Machine-learning estimates, not calculations

ML-predicted r2SCAN+rVV10 gives Fm-3m Pb(111) on Pm-3m AuZn(100) a work per unit area to separate the interface into two free surfaces of 1.7 J m-2. ML-predicted r2SCAN+rVV10 predicts that the cubic PmPo(100)/c-BN(110) interface (remark: this method failed a lab check: work of separation) has a work per unit area to separate the interface into two free surfaces of 0.7 J m-2. ML-predicted r2SCAN+rVV10 gives P4/nmm ThOS(001) on P43212 Cu2S(101) a work per unit area to separate the interface into two free surfaces of 0.8 J m-2. ML-predicted r2SCAN+rVV10 predicts that the fluorite-type PtIn₂(111)/tetragonal Hf₃Ge₂(111) interface has a work per unit area to separate the interface into two free surfaces of 2.5 J m-2. ML-predicted r2SCAN+rVV10 gives the hexagonal WC(10-10)/tetragonal Mo₂B(001) interface a work per unit area to separate the interface into two free surfaces of 6.4 J m-2. ML-predicted r2SCAN+rVV10 predicts that the TaN(11-20) [P-62m]/tetragonal Ti₅Si₄(001) interface has a work per unit area to separate the interface into two free surfaces of 3.3 J m-2. ML-predicted r2SCAN+rVV10 predicts that the orthorhombic Ta₃N₅(001)/orthorhombic CsS(011) interface has a work per unit area to separate the interface into two free surfaces of 0.8 J m-2. ML-predicted r2SCAN+rVV10 predicts that Nb(110) on N-terminated Ti₃AlN(111) (remark: this method has passed no lab check, and failed one on pairs that react) has a reversible work per unit area to separate the interface into two free surfaces of 4.4 J m-2. ML-predicted r2SCAN+rVV10 gives I-42d AgGaS2(101) on I4/mmm Bi2O2Te(103) a work per unit area to separate the interface into two free surfaces of 0.6 J m-2. ML-predicted r2SCAN+rVV10 predicts that Pm-3m LaMg(110) on F-43m SiGe(110) (remark: this method failed a lab check: work of separation) has a work per unit area to separate the interface into two free surfaces of 2.7 J m-2. ML-predicted r2SCAN+rVV10 gives the tetragonal V₃B₂(110)/hexagonal TiB₂(10-11) interface a work per unit area to separate the interface into two free surfaces of 5.4 J m-2. ML-predicted r2SCAN+rVV10 predicts that Immm Ti3B4(001) on Pm-3m NiAl(110) has a work per unit area to separate the interface into two free surfaces of 3.2 J m-2. ML-predicted r2SCAN+rVV10 gives C2/m TaSb2(10-1) on F-43m BeS(110) (remark: this method failed a lab check: work of separation) a work per unit area to separate the interface into two free surfaces of 0.2 J m-2. ML-predicted r2SCAN+rVV10 gives the trigonal Sc₂C(0001)/monoclinic ZnWO₄(110) interface (remark: this method failed a lab check: work of separation) a work per unit area to separate the interface into two free surfaces of 3.2 J m-2. ML-predicted r2SCAN+rVV10 predicts that Pt(001) on GeO2(0001) (quartz structure) (remark: this method failed a lab check: a work of adhesion's change between two substrates) has a reversible work per unit area to separate the interface into two free surfaces of 0.4 J m-2. ML-predicted r2SCAN+rVV10 gives the antiperovskite Ti₃InN(110)/tetragonal Ta₂Se(001) interface a work per unit area to separate the interface into two free surfaces of 2 J m-2. ML-predicted r2SCAN+rVV10 gives Rh(111) on TiO2(110) (brookite structure) (remark: this method failed a lab check: a work of adhesion's change between two substrates) a reversible work per unit area to separate the interface into two free surfaces of 1.2 J m-2. ML-predicted r2SCAN+rVV10 predicts that the orthorhombic PdSi(101)/orthorhombic SiSe₂(010) interface (remark: this method failed a lab check: work of separation) has a work per unit area to separate the interface into two free surfaces of 0.6 J m-2. ML-predicted r2SCAN+rVV10 predicts that the tetragonal TeO₂(101)/β-TeO₃(10-11) interface has a work per unit area to separate the interface into two free surfaces of 1.1 J m-2. ML-predicted r2SCAN+rVV10 gives the trigonal Sc₂C(0001)/trigonal NiTe₂(0001) interface a work per unit area to separate the interface into two free surfaces of 2.4 J m-2. ML-predicted r2SCAN+rVV10 gives the orthorhombic SrSn(010)/orthorhombic ScAlN₂(010) [wurtzite (10-10)] interface (remark: this method failed a lab check: work of separation) a work per unit area to separate the interface into two free surfaces of 1.6 J m-2. ML-predicted r2SCAN+rVV10 predicts that Mo(110) on LaGaO₃(120) (remark: this method failed a lab check: a work of adhesion's change between two substrates) has a reversible work per unit area to separate the interface into two free surfaces of 1.9 J m-2. ML-predicted r2SCAN+rVV10 predicts that the hexagonal Pd₂Ge(10-10)/cubic CdTe(110) interface (remark: this method failed a lab check: work of separation) has a work per unit area to separate the interface into two free surfaces of 1.3 J m-2. ML-predicted r2SCAN+rVV10 predicts that the fcc Ag(111)/tetragonal Zr₃GeO₈(001) interface (remark: this method failed a lab check: work of separation) has a work per unit area to separate the interface into two free surfaces of 0.8 J m-2. ML-predicted r2SCAN+rVV10 gives the orthorhombic Sr₂Sn(001)/orthorhombic Bi₂SiO₅(110) interface a work per unit area to separate the interface into two free surfaces of 1.9 J m-2. ML-predicted r2SCAN+rVV10 predicts that the orthorhombic W₂C(010)/orthorhombic CaTi₂O₄(010) interface has a work per unit area to separate the interface into two free surfaces of 3.3 J m-2. ML-predicted r2SCAN+rVV10 predicts that the cubic Ca₃SnO(110)/cubic GaP(110) interface has a work per unit area to separate the interface into two free surfaces of 1 J m-2. ML-predicted r2SCAN+rVV10 gives the B2 TiRe(110)/rock-salt NaI(100) interface (remark: this method failed a lab check: work of separation) a work per unit area to separate the interface into two free surfaces of 0.8 J m-2. ML-predicted r2SCAN+rVV10 predicts that the monoclinic TaSb₂(20-1)/TiSi₂(010) [Cmcm] interface has a work per unit area to separate the interface into two free surfaces of 2.1 J m-2. ML-predicted r2SCAN+rVV10 predicts that the rhombohedral MgB₉N(10-11)/trigonal La₂O₂S(0001) interface has a work per unit area to separate the interface into two free surfaces of 1.8 J m-2. ML-predicted r2SCAN+rVV10 gives P-3m1 MgBr2(0001) on R-3m CaCN2(11-20) a work per unit area to separate the interface into two free surfaces of 0.3 J m-2. ML-predicted r2SCAN+rVV10 predicts that the cubic Fe(100)/monoclinic Gd₃BiO₃(100) interface (remark: this method failed a lab check: work of separation) has a work per unit area to separate the interface into two free surfaces of 2.3 J m-2.